These calculated values have been blurred a little, so none is exact.

For F on O's site next to interstitial H in wurtzite BeO (P63mc), we find the approximate r²SCAN metastable (2−/3−) thermodynamic transition level above the valence band edge to be 8.74 eV.
The value we adopt for the approximate HSE06 bulk-to-interface segregation energy ΔE_seg (Al₀.₂₅Ga₀.₇₅N bulk reference) of H as an interstitial at the interface of Al0.25Ga0.75N on GaN(0001) (2.85×10¹⁴ per cm²) is about 0.0 eV.
Using approximate r2SCAN+rVV10 with HSE06 band edges, we find that the E_c(MgF₂) - E_c(ZrO₂) for tetragonal ZrO₂(100) with a MgF₂(110) overlayer is 1.49 eV.
When interstitial Cu at the Si₀.₅Ge₀.₅/Ge(001) interface (at a coverage of 1.55 × 10¹⁴ atoms cm⁻²) (remark: another sort of site lies lower; the alloy is an ordered stand-in) is treated with approximate r²SCAN, the ΔE (interstitial in Ge bulk minus main interface site) is 0.40 eV.
Note that the approximate HSE06 (2−/4−) thermodynamic transition level above the valence band edge for Mg on Al's site next to Si on Al's site in α-Al2O3 (R-3c) (remark: some electrons of Mg_Al–Si_Al(-4) may be the host's own) is 8.13 eV.
The value we adopt for the approximate r²SCAN 3D migration barrier of W migration by the interstitial mechanism in Si (Fd-3m, diamond-cubic, charge +1, unpaired electrons: 1) (remark: If the spin changes on the way, to 3 unpaired electrons, the barrier in r2SCAN could be as low as 2.05 eV; If the spin changes on the way, to 3 unpaired electrons, the barrier in HSE06 could be as low as 1.92 eV) is about 2.0 eV.
In this work, the segregation energy relative to bulk germanium for interstitial O at the GaAs/Ge(110) interface (at a coverage of 1.46 × 10¹⁴ atoms cm⁻²) at the approximate HSE06 level is -0.26 eV.
If you need the metastable (−/2−) thermodynamic transition level above the valence band edge for the Ca–Si complex (Ca_Y–Si_Y) in bixbyite Y₂O₃, approximate HSE06 gives about 4.86 eV.
The predicted p-type Schottky barrier height for a film of PtCoO₂(0001) on Ta₃N₅(001) (remark: this method failed a lab check: a barrier's change between two metals on one substrate), using approximate r2SCAN+rVV10 with HSE06 band edges, is 1.80 eV.
Checked the approximate r²SCAN 3D migration barrier for C migration by the vacancy mechanism in MgO (Fm-3m, rock-salt, on O's site, paired with a vacancy of O, charge -2) and got 5.00 eV.
For a system consisting of a (10-12) grain boundary in Ru with O substituted at the small-volume site, the approximate r²SCAN average segregation energy per defect is about -2.16 eV.
Note on C hopping between interstitial positions in ZnO (charge state +2): E_m (3D, upper bound) with approximate r²SCAN is about 1.17 eV.
The entry for the Sb–Sn complex (Sb_Si–Sn_Ge) in zincblende SiGe (ordered alloy structure) records the approximate r²SCAN minimum energy found with respect to the nearest pair for charge +1 and defect–defect distance 4.6 Å as about -0.12 eV.
